Values estimated by a neural network for materials that may not exist (not first-principles results)

We ran ML-r²SCAN with hybrid band edges on the 1L WS2/a-Si0.6Ho0.4O1.8 interface (remark: a learned potential made the glass; this method failed a lab check; 4f levels left out) and found that its conduction band step from WS2 to Si0.6Ho0.4O1.8 is 2.44 eV.
When the GaAs/a-Ti0.8Si0.2O2 interface is calculated with ML-r²SCAN with hybrid band edges (remark: a learned potential made the glass; this method failed a lab check), the conduction band step from GaAs to Ti0.8Si0.2O2 is 0.89 eV.
We ran ML-r²SCAN with hybrid band edges on the 4H-SiC/a-Pr0.6Ti0.4O1.03N0.44 interface (remark: a learned potential made the glass; this method failed a lab check; 4f levels left out) and found that its conduction band step from 4H-SiC to Pr0.6Ti0.4O1.03N0.44 is -0.23 eV.
We ran ML-r²SCAN with hybrid band edges on amorphous Nb0.7Si0.3O2.35 on Ge7Sn (remark: a learned potential made the glass; this method failed a lab check) and found that its conduction band step from Ge7Sn to Nb0.7Si0.3O2.35 is 1.60 eV.
We ran ML-r²SCAN with hybrid band edges on amorphous LaYO3 on Si (remark: a learned potential made the glass; this method failed a lab check) and found that its conduction band step from Si to LaYO3 is 1.73 eV.
We ran ML-r²SCAN with hybrid band edges on the Si/a-Al0.9Si0.1N1.03 interface (remark: a learned potential made the glass; this method failed a lab check) and found that its conduction band step from Si to Al0.9Si0.1N1.03 is 0.94 eV.
We ran ML-r²SCAN with hybrid band edges on the 4H-SiC/a-La0.8Dy0.2O2.06N0.23 interface (remark: a learned potential made the glass; this method failed a lab check; 4f levels left out) and found that its conduction band step from 4H-SiC to La0.8Dy0.2O2.06N0.23 is 0.13 eV.
We ran ML-r²SCAN with hybrid band edges on the InGaAs2/a-Al0.7B0.3O1.5 interface (remark: a learned potential made the glass; this method failed a lab check) and found that its conduction band step from InGaAs2 to Al0.7B0.3O1.5 is 3.71 eV.
When the AlGaAs2/a-Al2Hf2O7 interface is calculated with ML-r²SCAN with hybrid band edges (remark: a learned potential made the glass; this method failed a lab check), the conduction band step from AlGaAs2 to Al2Hf2O7 is 1.52 eV.
When amorphous B2Mg2O5 on 4H-SiC is calculated with ML-r²SCAN with hybrid band edges (remark: a learned potential made the glass; this method failed a lab check), the conduction band step from 4H-SiC to B2Mg2O5 is 1.59 eV.
When amorphous Sc2O3 on monolayer MoSe2 is calculated with ML-r²SCAN with hybrid band edges (remark: a learned potential made the glass; this method failed a lab check), the conduction band step from MoSe2 to Sc2O3 is 2.36 eV.
We ran ML-r²SCAN with hybrid band edges on amorphous Zr0.8Zn0.2O1.8 on monolayer WS2 (remark: a learned potential made the glass; this method failed a lab check) and found that its conduction band step from WS2 to Zr0.8Zn0.2O1.8 is 1.60 eV.
We ran ML-r²SCAN with hybrid band edges on the 4H-SiC/a-Zr0.6Sc0.4O1.8 interface (remark: a learned potential made the glass; this method failed a lab check) and found that its conduction band step from 4H-SiC to Zr0.6Sc0.4O1.8 is 0.40 eV.
We ran ML-r²SCAN with hybrid band edges on the GaN/a-Lu0.6P0.4O1.9 interface (remark: a learned potential made the glass; this method failed a lab check) and found that its conduction band step from GaN to Lu0.6P0.4O1.9 is 3.14 eV.
We ran ML-r²SCAN with hybrid band edges on the Si/a-Pr2Zr2O9 interface (remark: a learned potential made the glass; this method failed a lab check; 4f levels left out) and found that its conduction band step from Si to Pr2Zr2O9 is 1.57 eV.
When the 1L MoTe2/a-Sc0.9Lu0.1O1.5 interface is calculated with ML-r²SCAN with hybrid band edges (remark: a learned potential made the glass; this method failed a lab check), the conduction band step from MoTe2 to Sc0.9Lu0.1O1.5 is 2.37 eV.
When the InGaAs2/a-Al0.6Ca0.4O1.3 interface is calculated with ML-r²SCAN with hybrid band edges (remark: a learned potential made the glass; this method failed a lab check), the conduction band step from InGaAs2 to Al0.6Ca0.4O1.3 is 2.94 eV.
When the GaN/a-Hf0.6Sc0.4O1.1N0.47 interface is calculated with ML-r²SCAN with hybrid band edges (remark: a learned potential made the glass; this method failed a lab check), the conduction band step from GaN to Hf0.6Sc0.4O1.1N0.47 is 1.09 eV.
We ran ML-r²SCAN with hybrid band edges on amorphous Al0.9Zn0.1O1.05N0.26 on GaN (remark: a learned potential made the glass; this method failed a lab check) and found that its conduction band step from GaN to Al0.9Zn0.1O1.05N0.26 is 1.86 eV.
When the InGaAs2/a-B0.7La0.3O1.29N0.14 interface is calculated with ML-r²SCAN with hybrid band edges (remark: a learned potential made the glass; this method failed a lab check), the conduction band step from InGaAs2 to B0.7La0.3O1.29N0.14 is 3.75 eV.
We ran ML-r²SCAN with hybrid band edges on the 4H-SiC/a-ScO1.71Ca0.19 interface (remark: a learned potential made the glass; this method failed a lab check) and found that its conduction band step from 4H-SiC to Sc1O1.71Ca0.19 is 0.47 eV.
When the Ge/a-Y0.6Nb0.4O1.9 interface is calculated with ML-r²SCAN with hybrid band edges (remark: a learned potential made the glass; this method failed a lab check), the conduction band step from Ge to Y0.6Nb0.4O1.9 is 1.89 eV.
When the GaN/a-Ge0.8Dy0.2O1.9 interface is calculated with ML-r²SCAN with hybrid band edges (remark: a learned potential made the glass; this method failed a lab check; 4f levels left out), the conduction band step from GaN to Ge0.8Dy0.2O1.9 is 1.11 eV.
We ran ML-r²SCAN with hybrid band edges on the Si/a-Zr0.6Mg0.4O1.6 interface (remark: a learned potential made the glass; this method failed a lab check) and found that its conduction band step from Si to Zr0.6Mg0.4O1.6 is 1.47 eV.